{"compound": "potassium thioantimonate (K3SbS4)", "space_group": "I-43m", "method": "ML-r2SCAN and r2SCAN+rVV10", "high-frequency dielectric constant ε∞": 3.7}